Machine-learning estimates, not calculations

According to surrogate r2SCAN+rVV10, P6_3/mmc Os (10-10)/Fm-3m Al (110) has a work of separation per unit area of 4 J/m^2.
At the surrogate r2SCAN+rVV10 level, I4/mcm CuAl2 (110)/P-3m1 BaMg2Bi2 (0001) (remark: this method failed a lab check: work of separation) shows a work of separation per unit area of 1.4 J/m^2.